* K₅Sn₄O₆F₉ (Cm): ML-GW (G0W0@r2SCAN) estimated energy gap 5.03 eV
* Cd₃OS₂ (Cmc2₁): ML-DD-r2SCANH with spin-orbit coupling estimated energy gap 2.03 eV
* FeNb₅O₁₄ (P1̄): ML-HSE06 estimated energy gap 3.42 eV
* SeAl₂Br₈ (C2/m): ML-HSE06 estimated energy gap 2.94 eV
* CsIn31P31I (R3m): ML-HSE06 estimated energy gap 1.28 eV
* C₁₂H₂₀In₆O₈S₂Zn (C2/m): ML-HSE06 estimated energy gap 3.60 eV
* Hf₃TiTa₃N₈ (R3̄m): ML-HSE06 estimated energy gap 0.00 eV
* ordered K₀.₆Na₀.₄RaTeF (P1̄): ML-HSE06 estimated energy gap 3.10 eV
* TlBaGaTe₅ (I4/mcm): ML-HSE06 estimated energy gap 0.62 eV
* Mn₆O₇F₅ (Fd3̄m): ML-HSE06 estimated energy gap 2.00 eV
* Sr4Hf2N3 (Pmn21): ML-HSE06 estimated energy gap 0.00 eV
* KAgCeF₆ (P3̄): ML-HSE06 estimated energy gap 2.50 eV